Machine-learning estimates, not calculations

## C in Fd-3m, Pt at a C site next to a V_C vacancy
ML-HSE06 results
remark: shallow levels aren't counted
transition level above valence band (-1/-2): 4.12 eV

## 4H-SiC, Pd_C substitutional defect directly beside one Al atom in place of a host Si atom
ML-estimated HSE06 results
remark: shallow levels aren't counted
-1/-2 level below the conduction band minimum: 0.56 eV

## monoclinic ZrO2 in P21/c, Ni_i defect as a nearest neighbour of the Ca_Zr substitutional defect
surrogate HSE06 results
charge-conserving binding energy for Ca_Zr(0) + Ni_i(+2) → Ca_Zr–Ni_i(+2): 0.71 eV

## cubic BN, first-neighbour pair formed by the Cl_N substitutional defect and Mo substituting for B
ML-estimated HSE06 results
charge-neutral pair binding energy: 2.91 eV

## zinc-blende ZnS, vacancy-assisted W on Zn sites (with V_Zn) in charge state -1
estimated HSE06 results
migration barrier: 1.86 eV

## Al2O3 in R-3c, C(i)(+2), corundum
estimated HSE06 results
activation energy for migration: 3.11 eV

## wurtzite GaN in P63mc, vacancy left by a missing Ga atom and Hf on the Ga sublattice on neighbouring sites
ML-estimated HSE06 results
neutral complex dissociation energy: 2.82 eV

## zinc-blende InP, Ti(i), q = +3
ML-r2SCAN results
hopping barrier for long-range diffusion: 1.6 eV

## rutile GeO2 in P42/mnm, As_Ge-Ca_Ge complex
ML-predicted HSE06 results
binding energy (positive if they attract) (As_Ge(+1) + Ca_Ge(-1) → As_Ge–Ca_Ge(0)): 0.86 eV

## TiC in Fm-3m, Ta_Ti bound to a nearest-neighbour Ti vacancy, rock-salt
surrogate r2SCAN results
migration barrier: 5.65 eV

## diamond cubic Si in Fd-3m, Si interstitial paired with the P_Si substitutional defect at nearest-neighbour distance
surrogate HSE06 results
charge-neutral pair binding energy: 1.24 eV

## SiGe, interstitial B atom, q = +3, ordered zinc-blende
ML-predicted r2SCAN results
hopping barrier for long-range diffusion: 0.57 eV